Estimates from a network trained on simulations for known or invented materials (not first-principles results):

* NbAg5Zn4 (P4/mmm): ML-DFT (r2SCAN) bulk modulus K 114 GPa
* non-crystalline 86.4SiO2–13.6Y2O3 (mol%): ML-DFT (r2SCAN) (remark: a learned potential made the glass) zero-frequency dielectric constant 6.6
* non-crystalline 39.5Sc2O3–36La2O3–24.6SiO2 (mol%): ML-DFT (r2SCAN) (remark: a learned potential made the glass) ΔE_form -3.5 eV atom⁻¹
* Pa2OBr8 (Immm): ML-r2SCAN+rVV10 mh 2.4 m_0
* FeCuSb4As8Ir2Pt2 (P-3): ML-DFT (r2SCAN) ωp 2.0 eV
* Ti14NbZn3Fe2 (P4/mmm): ML-DFT (r2SCAN) bulk modulus K 120 GPa
* non-crystalline Ge19Si26Se30Te25: ML-r2SCAN+D3 (remark: a learned potential made the glass) ΔE_form -0.1 eV atom⁻¹
* SrP2O6 (P212121), (001) slab: ML-DFT (r2SCAN) surface formation energy 0.6 J m-2
* Ba0.5Pb0.5TiO3/KNb0.5Sb0.5O3 on SrTiO3(001): an ML model of a dielectric-dependent hybrid with spin–orbit coupling (remark: this method failed a lab check) VBM of Ba0.5Pb0.5TiO3 relative to KNb0.5Sb0.5O3 1.5 eV
* Na2S (Fm-3m), (331) slab, from the bulk band edges: ML-r2SCAN+rVV10 ionization potential (IP) 4.7 eV
* TiPd7O16 (Immm), Au at the Pd position: an ML model of the study of a defect (r2SCAN, against HSE06's band edges) (remark: further charges may be stable) energy of formation of the defect with the Fermi energy at the gap centre, in the growth limit that favours it 1.8 eV
* I4/mmm La2BiO2(101)/Ia-3 La2O3(110) junction: ML-r2SCAN+rVV10 (remark: this method failed a lab check) work of separation 1.2 J m-2
* non-crystalline Ti16Te79S5: ML-r2SCAN+rVV10 (remark: a learned potential made the glass) density (d) 5.3 g/cc
* U2Co2Sn8C (I4mm): ML-DFT (r2SCAN) bulk modulus K 84 GPa
* ordered Cd0.2Zn0.8Se (I-4m2), Co at the Zn position, growth conditions most conducive to defect formation: ML-r2SCAN with HSE06 band edges (remark: further charges may be stable) defect formation enthalpy with the Fermi energy at midgap 0.1 eV
* BaPd2Bi2 (P4/nmm): ML-hybrid DFT (HSE06) predicted bandgap energy 0.0 eV